Every entry in this file is a machine-learned estimate of what the listed functional would return, not a calculated or measured result. Some random noise has been added.

Applied to fluorine at an interstitial site complexed with a tellurium dopant on an oxygen site (F_i–Te_O) in Si2N2O (disilicon dinitride oxide) (Cmc21), surrogate HSE06 gives the binding energy for neutral pair from neutral constituents (isolated defects minus complex) as about -0.1 eV.
For the relaxed separation energy per unit area of an interface holding 1.2e15 H atoms per square centimetre between chromium (110) and lead tungstate (101) (remark: not checked against measurements), surrogate r2SCAN yields about 0.0 J/m2.
When an interstitial Ti atom at the buried interface of Hf2Au-covered SiGe (110) (remark: an idealized interface) is treated with surrogate r2SCAN, the energy of segregation (dopant at the optimal interface site minus dopant in the semiconductor) is -3.4 eV.
The surrogate HSE06 data give the pairing energy (neutral pair from neutral constituents, energy cost of separating the pair) for a complex of substitutional Se and substitutional Nb in α-germanium as about 1.6 eV.
At the surrogate r2SCAN+rVV10 level, the relaxed work of separation for an interface holding Al at a coverage of 1/2 ML between rhodium (111) and lanthanum scandate (001) (remark: this method failed a lab check: a work of adhesion's change between two substrates) is 2.0 J/m2.
Our surrogate r2SCAN+rVV10 estimate of the work of adhesion (energy per area to part the interface into relaxed surfaces, leaving the impurity where the energy is lower) for the cobalt (0001)-on-tungsten disilicide (001) interface carrying O at 0.58 monolayer coverage (remark: this method has passed no lab check, and failed one on pairs that react) is 1.4 J/m2.
Note on the nearest-neighbour pair of the Au_Te substitutional defect and In substituting for Te in molybdenum ditelluride monolayer: binding energy (energy released when two neutral defects form a neutral pair) with surrogate HSE06 is 0.9 eV.
In the surrogate r2SCAN+rVV10 description of the interface between lead (111) and sodium chloride (001) containing C at a dose of 1.2e15 cm^-2 (remark: this method failed a lab check: a work of adhesion's change between two substrates), the impurity-modified work of separation is 0.19 J/m2.
Modelling nickel (001) on bixbyite-type indium oxide (110) with H at 2/3 monolayer coverage trapped beneath the film (remark: not checked against measurements) with surrogate r2SCAN, one finds that the work of separation (relaxed separated slabs minus the joined interface, per unit area, with the impurity on its preferred side) is 1.2 J/m2.
For the interface segregation energy for In occupying one Si site at the interface that silicon (111) forms with Lu3Si5 (AlB2 type with ordered vacancies) (remark: an idealized interface), the surrogate r2SCAN value is about -0.78 eV.
According to surrogate r2SCAN+rVV10, the relaxed adhesion energy (work per area to split the interface, minimized over which surface keeps the impurity) for sodium (110) on rock salt-type tantalum nitride (001) with 5.2e14 atoms/cm² of P between them (remark: this method has passed no lab check, and failed one on pairs that react) equals about 0.97 J/m2.
The pair binding energy for neutral defects (> 0 is attractive) obtained with surrogate HSE06 for substitutional Ag paired with the Fe interstitial in α-Ge is about 1.3 eV.
For a single Cr interstitial located at the silicon (110)/rhodium dioxide (relaxed from COD 1538934) boundary (remark: an idealized interface), surrogate r2SCAN gives the interface segregation energy (referenced to the dopant inside the semiconductor, negative if the best interface site attracts it) as about -1.24 eV.
As for Sc on Si's site next to interstitial W in ZrSiO4 (I41/amd), the complex binding energy for neutral pair from neutral constituents (positive = bound) with surrogate HSE06 comes out at 5.7 eV.
For gold (001) bonded to aluminum fluoride (01-12) with B at 6.7 atoms per nm² in between (remark: not checked against measurements), surrogate r2SCAN gives the relaxed separation work as 0.1 J/m2.
Result for the gold (001)/ditantalum boride (101) junction incorporating 0.44 ML of S (remark: this method has passed no lab check, and failed one on pairs that react), surrogate r2SCAN+rVV10 level, work of separation after relaxation: 1.02 J/m2.
The entry for Sc_Y-Sr_Y in cubic yttria (Ia3̄) records the surrogate HSE06 binding energy (positive if they attract) (between neutral defects) as about 0.53 eV.
